Values estimated by a neural network for materials that may not exist.

[ML-r2SCAN+SOC] rhombohedral SrSiF6 (strontium silicofluoride) (R-3): valence spin splitting coefficient α = 0.0000 eV Å
[ML-r2SCAN+rVV10] Fm-3m Ar (110) deposited on P6222 CrSi2 (10-10): shortest distance across = 3.11 Å
[ML-r2SCAN+rVV10] Fm-3m K2Te(110) on P2/c GdTaO4(010): shortest distance across = 2.68 Å
[ML-r2SCAN] hexagonal YScIr2Rh12 (P63mc): reflectance (dip in reflectance) = 65.3 %